Output of a DFT surrogate for known or invented materials (not first-principles results)

ML-DFT (r2SCAN) run on Ca₃Mg intermetallic in #194, (0001) face finished: work function = 3.05 eV
ML-r2SCAN with hybrid band edges run on amorphous Al0.9Nd0.1O1.5 on 4H-SiC (remark: a learned potential made the glass; this method failed a lab check; 4f levels left out) finished: electron barrier = 1.01 eV
ML-DFT (r2SCAN) run on BiO₇SbW in #6 finished: static permittivity = 31.2
ML-DFT (r2SCAN) run on barium calcium rhodium oxide Ba₂Ca₂Rh₄O₁₃ in #47 finished: energy of formation = -1.76 eV per atom
ML-DFT (r2SCAN) run on BaGeSe₄Zn in #40, (111) face finished: surface energy = 0.39 J/m²
an ML model of a dielectric-dependent hybrid + SOC run on Sr0.5Pb0.5HfO3/BaHf0.75Ti0.25O3 on SrZr0.25Ti0.75O3(001) (remark: this method failed a lab check) finished: electron barrier from the first layer into the second = -0.57 eV
ML-r2SCAN+rVV10 run on thallium terbium selenide TlTbSe₂ in #166, (0001) face (remark: 4f levels left out) finished: ionization potential = 4.23 eV
ML-r2SCAN+rVV10 with HSE06 band edges run on CaSO₄(100) (Cmcm)/CaCrO₄(100) (I4₁/amd) finished: valence offset (film less substrate) = -0.05 eV
ML-DFT (r2SCAN) run on amorphous Ge-Ga-In-O (cation ratio Ge:Ga:In = 73:15:12) (remark: a learned potential made the glass) finished: static dielectric constant = 8.0
ML-r2SCAN+rVV10 run on bilayer NbOsSe4 (remark: this method failed a lab check) finished: work of separation = 0.366 J/m²
ML-RPBE run on radium actinium oxide RaAc₂O₄ in #164, (011̄1) face finished: adsorption energy of C by RPBE = 4.49 eV
ML-DFT (r2SCAN) run on manganese tin iodide MnSn₂I₆ in #12 finished: electronic permittivity by r2SCAN = 5.91
ML-DFT (r2SCAN) run on potassium barium gallium fluoride KBa₂Ga₂F₁₁ in #139 finished: energy of formation = -3.48 eV per atom
ML-DFT (r2SCAN) run on iridium indium silicide Ir₁₆InSi₁₅ in #8 finished: energy of formation = -0.66 eV per atom
ML-r2SCAN with HSE06's shift run on amorphous Se-Ge-Si (35 at.% Ge and 28 at.% Si, balance Se) (remark: a learned potential made the glass; this method failed a lab check) finished: predicted Tauc gap = 1.01 eV
ML-r2SCAN+rVV10 run on Ge₂S₆SiSr₆Te₆ in #2, 300 K finished: isotopically pure lattice thermal conductivity = 0.66 W/(m K)
ML-DFT (r2SCAN) run on Rb3YSb2O6 in P-3m1 finished: mean electron mass = 0.92 electron masses
ML-r2SCAN+rVV10 run on amorphous In-Ga-Te (30 at.% Ga and 22 at.% Te, balance In) (remark: a learned potential made the glass) finished: formation energy = -0.07 eV/atom
ML-DFT (r2SCAN) run on stack with a mixed oxide of bismuth (50%) and phosphorus (50%) between amorphous SiO₂ and amorphous HfO₂ (remark: a learned potential made the glass; this method failed a lab check; the HfO2 is largely crystalline) finished: threshold shift = -0.684 V
ML-hybrid DFT (HSE06) run on NaGeSbO5 in C2/c, (100) surface, from the bulk band edges finished: ionization potential = 8.47 eV
ML-DFT (r2SCAN) run on amorphous Zr37Zn55Co8 (remark: a learned potential made the glass; the modulus is about 15% above a fully relaxed glass's) finished: Young's modulus = 91 GPa
ML-r2SCAN+rVV10 run on Ni₃C(101̄4) (R3̄c) deposited on Cu₂GeTe₃(010) (Imm2) (remark: this method failed a lab check) finished: work of separation = 2.32 J/m²
ML-DFT (r2SCAN) run on Hf₂TiRh intermetallic in #123 finished: plasma frequency = 3.27 eV
ML-DFT-PBEsol run on magnesium zirconium nitride MgZr₂N₃ in #139 finished: resistivity at 300 K = 20.6 μΩ cm